Properties predicted by machine learning for materials that may not exist (not calculations).

RuSnBaO5 (space group R-3m, no. 166) by ML-r2SCAN+rVV10, averaged at 300 K -> mean hole mass 3.0 mₑ
MnKO2 (space group P21/m, no. 11) by ML-r2SCAN+U -> hole mass 6 m_e
Li2SiSe2S (space group Cmc21, no. 36) by ML-r2SCAN, averaged at 300 K, over all directions -> mean hole mass 1.3 mₑ
ordered GeSb2Te3.5Se3.5 (space group P41212, no. 92) by ML-r2SCAN+rVV10 -> hole mass 1.1 m_e
C12H9BrN2O (space group P-1, no. 2) by ML-r2SCAN+rVV10 -> hole mass 7 m_e
ordered K0.75Rb0.25NaBeF4 (space group P1, no. 1) by ML-r2SCAN meta-GGA -> hole mass 26 m_e
CsSb2Cl7 (space group P-1, no. 2) by ML-r2SCAN+rVV10 -> hole mass 5 m_e
BaSO3 (space group P3m1) by ML-HSE06 hybrid DFT -> hole mass 2.1 m_e